CsBaAs (F-43m, #216), (110) face by ML-r2SCAN+rVV10 -> IP 2.4 eV